Approximate values: calculated results with some random noise added.

With exchange and correlation described by approximate HSE, the E_c − ε(0/+) for F on O's site next to a vacancy of Ge in rutile GeO2 (P42/mnm) (remark: F_O–v_Ge(+1) can rearrange into a lower defect; the host may rearrange around F_O–v_Ge(+1); the host may rearrange around F_O–v_Ge(0); F_O–v_Ge can rearrange into a lower defect) is 2.2 eV.
Approximate HSE energy of segregation to the interface from within In0.5Ga0.5P for the Ge-on-Ga or Ge-on-In substitutional defect at the interface of In0.5Ga0.5P on (001) GaAs (1.56×10¹⁴ per cm²): -0.1 eV.
The energy of segregation to the interface from within InP obtained with approximate HSE for the S-on-As or S-on-P substitutional defect at the interface of In0.5Ga0.5As on (001) InP (1.43×10¹⁴ per cm²) is 0.00 eV.
Note that the approximate HSE energy of the highest saddle point for an impurity jump for diffusion of P-site Se via P vacancies in indium(III) phosphide (q = +2) (remark: The guest and the vacancy have formal charges of one sign, so they may repel, and be kept together only by the definition) is 2.2 eV.
[approximate r2SCAN+rVV10 with HSE06 band edges] The conduction-band edge of SiO2 above that of NdPdBi for trigonal SiO2(01-11) deposited on NdPdBi(110) (remark: 4f levels left out) is about 2.79 eV.
